Estimated by a model fitted to DFT

ML-HSE06 predicts that interstitial Ge atoms in the +1 charge state in ZnSe (zinc-blende) has a migration enthalpy of 0.59 eV.
estimated HSE06 gives a complex of substitutional Y on the Ga sublattice and Y at a Ga site in wurtzite GaN a defect-pair binding energy for Y_Ga(0) + Y_Ga(0) → Y_Ga–Y_Ga(0) of -0.11 eV.
estimated HSE06 predicts that interstitial Pd [+2] in β-Ga2O3 has an energy barrier for diffusion (excluding formation) of 0.84 eV.
surrogate hybrid DFT (HSE06) predicts that a vanadium-for-silicon substitution complexed with a beryllium-for-silicon substitution in 4H-SiC has an Eb (positive if bound) for Be_Si⁻² + vanadium_Si⁰ → (Be_Si-vanadium_Si)⁻² of 0.31 eV.
ML-HSE06 gives the 1NN complex of substitutional Sb on the Zn site with As on the O sublattice in InGaZnO4 (P2/m) (an ordered alloy) (remark: shallow levels aren't counted) a transition level below conduction band (+6/+5) of 2.54 eV.
ML-predicted HSE06 predicts that a complex of an interstitial O atom and a single Fe atom replacing Hf at nearest-neighbour separation in baddeleyite-type HfO2 (remark: shallow levels aren't counted) has a E(0/-1) − E_VBM of 1.45 eV.
surrogate HSE06 predicts that a complex of a Sc atom occupying a Ga site and interstitial Cl in zinc-blende GaAs (remark: shallow levels aren't counted) has a ε(+1/-1) above the valence band maximum of 0.71 eV.
ML-estimated HSE06 gives Ta on the Mo sublattice directly beside Zr on the Mo sublattice in 2H-MoS2 (P63/mmc) a neutral-state association energy of -0.16 eV.
estimated HSE06 predicts that substitutional Zr on the In sublattice beside Ca in place of one In atom in bixbyite In2O3 has a neutral complex dissociation energy of 2.53 eV.
surrogate HSE06 gives B on W's site next to Be on W's site in tungstenite (WS2) (P63/mmc) (remark: shallow levels aren't counted) a 0/-1 level, VBM-referenced of 0.31 eV.
surrogate r2SCAN gives H(i) in the -1 charge state in SnO2 (rutile) a rate-limiting migration barrier of 0.76 eV.
ML-HSE06 gives a complex of arsenic replacing a hafnium atom and tantalum on the hafnium site in HfZrO4 (Pc) (an ordered alloy) a binding energy (positive if they attract) (As_Hf(-1) + Ta_Hf(+1) → As_Hf–Ta_Hf(0)) of 0.33 eV.
ML-HSE06 predicts that a nearest-neighbor pair of an extra, interstitial Co atom and an Al_Ti substitution in anatase TiO2 (remark: shallow levels aren't counted) has a E(+1/0) − E_VBM of 2.98 eV.
ML-predicted HSE06 predicts that a nearest-neighbor pair of Ta replacing an Al atom and Hf substituting for Al in theta-Al2O3 (remark: shallow levels aren't counted) has a transition level above valence band (+3/+2) of 3.42 eV.
ML-HSE06 gives the Fe_Al substitutional defect in the first coordination shell of substitutional O on the N site in wurtzite AlN a binding energy with the Fermi level at the valence band's top of -0.27 eV.
ML-HSE06 predicts that substitutional aluminum on the zirconium sublattice paired with a tantalum atom occupying a zirconium site in m-ZrO2 has a binding energy (positive if they attract) (between neutral defects) of 4 eV.
ML-estimated HSE06 gives the Cu_Ti-K_i complex in tetragonal SrTiO3 (I4/mcm) a pair binding energy at total charge +1 of 0.38 eV.
ML-estimated r2SCAN predicts that the I interstitial in charge state +1 in YF3 (orthorhombic) has a migration barrier of 0.91 eV.
ML-HSE06 predicts that Na substituting for Ce with Fe at a site normally held by Ce as its nearest neighbour in fluorite CeO2 has a fixed-charge binding energy for Fe_Ce(0) + Na_Ce(-3) → Fe_Ce–Na_Ce(-3) of 0.47 eV.
ML-predicted r2SCAN predicts that interstitial Cr atoms in the 0 charge state in MgO (Fm-3m) (rock-salt) has a diffusion barrier of 0.48 eV.
ML-estimated HSE06 predicts that a complex of substitutional Ge on the La sublattice and N on the O site in rhombohedral LaAlO3 (R-3c) has a binding energy (positive if they attract) (Fermi level at the conduction band's bottom) of -0.08 eV.
ML-HSE06 gives a complex of a Br_Si substitution and S substituting for Si in silicon an energy released by the reaction Br_Si(+2) + S_Si(+1) → Br_Si–S_Si(+3) of 1.82 eV.
ML-HSE06 gives C on O's site next to F on O's site in wurtzite ZnO a binding energy for C_O(0) + F_O(+1) → C_O–F_O(+1) of 0.12 eV.
ML-HSE06 gives Sr in place of one B atom paired with an extra, interstitial C atom in h-BN a binding energy evaluated at mid-gap of 2.28 eV.